Within ML-r2SCAN+rVV10, BaSe4Br6 in P-1 is found to have an electron band mass of 1.25 m0.

orthorhombic LaP<sub>3</sub>N<sub>6</sub> in #61 was studied in ML-r2SCAN meta-GGA, where its electron band mass equals 2.58 m0.

monoclinic AsPC<sub>2</sub>N<sub>6</sub> in #15 was studied in ML-r2SCAN+rVV10, where its electron band mass equals 1.85 m0.

monoclinic BaSr<sub>3</sub>Zr<sub>4</sub>O<sub>12</sub> in #3 was studied in ML-r2SCAN meta-GGA, where its electron band mass equals 0.71 m0.

hexagonal La<sub>3</sub>AuGeSe<sub>7</sub> in #173 was studied in ML-r2SCAN+rVV10, where its electron band mass equals 0.76 m0.

RbCrP2O7 in P2/c was studied in ML-r2SCAN+U, where its electron band mass equals 5.5 m0.

triclinic CsGaH<sub>3</sub> in #2 was studied in ML-r2SCAN meta-GGA, where its electron band mass equals 0.77 m0.

tetragonal LiMgFeF<sub>6</sub> in #102 was studied in ML-r2SCAN meta-GGA, where its electron band mass equals 48 m0.

Within ML-r2SCAN meta-GGA, Li4CuWO6 in C2 is found to have an electron band mass of 9.9 m0.

Within ML-r2SCAN meta-GGA, rhombohedral TlRuF<sub>6</sub> in #148 is found to have an electron band mass of 21.7 m0.

Within ML-r2SCAN meta-GGA, MgCd2ZnS4 in Pc is found to have an electron band mass of 0.217 m0.

Li2Ca4Be3AlRe2N11 in P21/m was studied in ML-r2SCAN meta-GGA, where its electron band mass equals 1.22 m0.

orthorhombic Sb<sub>2</sub>SnTe<sub>4</sub> in #66 was studied in ML-r2SCAN+rVV10, where its electron band mass equals 0.158 m0.

monoclinic Mg<sub>3</sub>WO<sub>6</sub> in #14 was studied in ML-r2SCAN meta-GGA, where its electron band mass equals 1.83 m0.

monoclinic K<sub>2</sub>PbSnBr<sub>2</sub>Cl<sub>4</sub> in #14 (carriers: electrons) was studied in ML-HSE06 with spin-orbit coupling where it matters, over all directions, where its electron band mass equals 0.48 m0.

Within ML-r2SCAN+rVV10, rhombohedral ULa3Rb3S8 in R-3m is found to have an electron band mass of 4.8 m0.

triclinic Sr<sub>3</sub>Al<sub>6</sub>SiSnO<sub>16</sub> in #2 was studied in ML-r2SCAN meta-GGA, where its electron band mass equals 0.47 m0.

monoclinic KRuF<sub>4</sub> in #14 was studied in ML-r2SCAN meta-GGA, where its electron band mass equals 29 m0.

Within ML-r2SCAN meta-GGA, orthorhombic Na<sub>3</sub>YNp<sub>2</sub>S<sub>6</sub> in #40 is found to have an electron band mass of 0.53 m0.

Within ML-r2SCAN meta-GGA, orthorhombic Sr<sub>7</sub>MnFeN<sub>7</sub> in #63 is found to have an electron band mass of 3.2 m0.

Within ML-r2SCAN meta-GGA, trigonal KNaSnF<sub>6</sub> in #163 is found to have an electron band mass of 0.76 m0.

monoclinic Rb<sub>2</sub>NiAuO<sub>4</sub> in #8 was studied in ML-r2SCAN+U, where its electron band mass equals 6.6 m0.

orthorhombic Ti<sub>2</sub>HN<sub>3</sub> in #36 was studied in ML-r2SCAN meta-GGA, where its electron band mass equals 1.01 m0.

rhombohedral FrSbF<sub>6</sub> in #148 was studied in ML-r2SCAN meta-GGA, where its electron band mass equals 0.73 m0.

KSrSb in P4/nmm was studied in ML-r2SCAN+rVV10, where its electron band mass equals 0.30 m0.

Within ML-r2SCAN meta-GGA, BaBi2O4 in Pnma is found to have an electron band mass of 0.83 m0.

hexagonal sodium arsenide in #185 was studied in ML-r2SCAN+rVV10, where its electron band mass equals 0.121 m0.

Within ML-r2SCAN+U, monoclinic CoHf(SeO<sub>4</sub>)<sub>3</sub> in #9 is found to have an electron band mass of 1.35 m0.

Within ML-r2SCAN meta-GGA, trigonal Cs<sub>9</sub>ScW<sub>2</sub>F<sub>24</sub> in #154 is found to have an electron band mass of 33 m0.

trigonal Dy<sub>3</sub>CdO<sub>2</sub>(FeH<sub>4</sub>)<sub>2</sub>Cl<sub>4</sub>F in #143 was studied in ML-r2SCAN+rVV10, without spin-orbit coupling, over all directions, where its electron band mass equals 9.7 m0.

Within ML-r2SCAN+U+rVV10, bavsiite (BaVSi<sub>2</sub>O<sub>7</sub>) is found to have an electron band mass of 23.2 m0.

Within ML-r2SCAN meta-GGA, monoclinic Ti<sub>3</sub>NbAg<sub>3</sub>Ru<sub>3</sub>S<sub>14</sub> in #11 is found to have an electron band mass of 1.81 m0.